Machine-learning estimates

When NaClO4·H2O (C2/c) is calculated with ML-hybrid DFT (HSE06), the high-frequency dielectric constant ε_∞ is 2.09.

When Cs2Sc6Ag2W2O17 (No. 139) is calculated with ML-DFT (r2SCAN), the hole effective mass is 3.18 m₀.

We ran ML-hybrid DFT (HSE06) on MgIn3S4(0001) (No. 157) (from the bulk band edges) and found that its E_vac − E_VBM is 5.87 eV.

We ran ML-r2SCAN+rVV10 on the P-31m PbSb2O6 (10-12)/Pm-3m BaTiO3 (100) interface (remark: this method failed a lab check) and found that its work of separation W_sep is 1.41 J m⁻².

We ran ML-DFT (r2SCAN) on the (112) surface of Hf2Ta6Fe18Mo (P-4m2) and found that its vacuum work function is 4.11 eV.

We ran ML-DFT (r2SCAN) on a neutral Sr monovacancy in double perovskite Sr2CuOsO6 (Sr-rich regime) and found that its formation energy is 6.93 eV.

We ran ML-hybrid DFT (HSE06) on MgGa2GeP4 (No. 31) and found that its estimated band gap is 2.10 eV.

We ran an ML model of a learned potential on amorphous GeSiTeS (atomic ratio Ge:Si:Te:S = 29:12:51:8) and found that its ρ_mass is 4.66 g/cm³.

We ran ML-r2SCAN+rVV10 on I4/mcm Ta2Si(101) on I-42d AgAlSe2(101) (remark: this method failed a lab check) and found that its work of separation W_sep is 1.98 J m⁻².

We ran ML-HSE06+D3 on Li2CaTiO4 (No. 121) and found that its estimated band gap is 6.32 eV.

When a-Ta2Ca2O7 on single-layer WS2 is calculated with ML-r2SCAN with hybrid band edges (remark: a learned potential made the glass; this method failed a lab check), the conduction band discontinuity (Ta2Ca2O7 relative to WS2) is 2.29 eV.

When largely disordered Hf3La/a-Al2O3 is calculated with ML-DFT (r2SCAN) (remark: a learned potential made the glass), the unrelaxed W_sep is 4.09 J m⁻².

When MnNiCuAl (No. 216) is calculated with ML-DFT (r2SCAN), the estimated band gap is 0.00 eV.

We ran ML-PBEsol with spin–orbit coupling on La2Au3Zn5 (Ibam) and found that its electron-phonon resistivity at 300 K is 75 μΩ cm.

When WCr2Pt8 (No. 71) is calculated with ML-DFT (r2SCAN), the electron-phonon resistivity at 300 K is 50 μΩ cm.

When Fr2Rb2Ag3F10 (No. 2) is calculated with ML-r2SCAN+D4, the shear modulus G is 14.7 GPa.